Within ML-r2SCAN meta-GGA, a LaRh3/aluminum phosphide (001) Schottky junction is found to have an interfacial energy per unit area (γ_int) of -0.31 J/m^2.
Within ML-r2SCAN meta-GGA, a zirconium trialuminide/boron phosphide (110) Schottky junction is found to have an interfacial energy per unit area (γ_int) of 1.67 J/m^2.
a V2Ga5/aluminum nitride (10-10) Schottky junction was studied in ML-r2SCAN meta-GGA, where its interfacial energy per unit area (γ_int) equals 2.17 J/m^2.
Within ML-r2SCAN meta-GGA, YAg on ZnS(001) is found to have an interfacial energy per unit area (γ_int) of -2.05 J/m^2.
Within ML-r2SCAN meta-GGA, a Hf2Cu/β-Ga2O3 (-201) Schottky junction is found to have an interfacial energy per unit area (γ_int) of -4.19 J/m^2.
a HfZn2/gallium phosphide (100) Schottky junction was studied in ML-r2SCAN meta-GGA, where its interfacial energy per unit area (γ_int) equals 0.24 J/m^2.
a Gd3Si5/diamond (111) Schottky junction was studied in ML-r2SCAN meta-GGA, where its interfacial energy per unit area (γ_int) equals 2.94 J/m^2.
Within ML-r2SCAN meta-GGA, a palladium monosilicide/gallium nitride (000-1) Schottky junction is found to have an interfacial energy per unit area (γ_int) of 1.17 J/m^2.